Surrogate-model predictions

According to estimated HSE06, a nearest-neighbor pair of interstitial N and N replacing an O atom in baddeleyite-type HfO2 (remark: shallow levels aren't counted) has a ε(+4/+2) above the valence band maximum of 1.02 eV.
According to ML-HSE06, Ti on Ga's site next to interstitial Cl in wurtzite GaN (P63mc) (remark: shallow levels aren't counted) has a transition level for 0/-1 relative to the VBM of 3.17 eV.
According to ML-predicted HSE06, a nearest-neighbor pair of interstitial K and interstitial H in alpha-quartz SiO2 (remark: shallow levels aren't counted) has an energy of the +2/0 transition above the valence band top of 3.71 eV.
At the ML-predicted HSE06 level, Ga replacing a Si atom beside a F atom occupying a Si site in diamond cubic Si (remark: shallow levels aren't counted) shows an energy of the +1/0 transition above the valence band top of 0.7 eV.
According to ML-predicted HSE06, an extra, interstitial Li atom beside N in place of one O atom in cubic In2O3 (remark: shallow levels aren't counted) has a +5/+4 charge-state transition energy above the VBM of 0.68 eV.
According to ML-estimated HSE06, the O_i defect and W on the B sublattice side by side in cubic BN (remark: shallow levels aren't counted) has a ε(+2/+1) referenced to the valence band edge of 1.53 eV.
According to estimated HSE06, Sr in place of one Hf atom paired with a Co_i interstitial in Hf0.5Zr0.5O2 in hafnia's polar orthorhombic form, with Hf and Zr in alternate (001) planes (remark: shallow levels aren't counted) has a +3/+2 thermodynamic level (from VBM) of 0.6 eV.
At the estimated HSE06 level, Zn replacing a Ga atom next to an extra, interstitial N atom in β-Ga2O3 (remark: shallow levels aren't counted) shows a transition level above valence band (+1/0) of 1.9 eV.
At the surrogate HSE06 level, the 1NN complex of the Cu-on-Ga substitution with one Co atom in an interstitial position in zinc-blende GaAs (F-43m) (remark: shallow levels aren't counted) shows a transition level for 0/-1 relative to the VBM of 0.23 eV.
According to ML-predicted HSE06, a W atom occupying a Zr site beside Cl at an O site in monoclinic ZrO2 (remark: shallow levels aren't counted) has a transition level above valence band (0/-1) of 4.74 eV.
At the estimated HSE06 level, the 1NN complex of Cl at an interstitial site with substitutional Ge on the Al site in α-Al2O3 (remark: shallow levels aren't counted) shows a transition level above valence band (+2/+1) of 2.76 eV.
At the ML-estimated HSE06 level, the nearest-neighbour pair of one Cu atom in an interstitial position and a single N interstitial in 4H-SiC (remark: shallow levels aren't counted) shows a transition level above valence band (+2/+1) of 0.35 eV.
According to ML-HSE06, one Ca atom in place of a host Al atom adjacent to interstitial K in wurtzite AlN (P63mc) (remark: shallow levels aren't counted) has a transition level above valence band (+1/0) of 0.68 eV.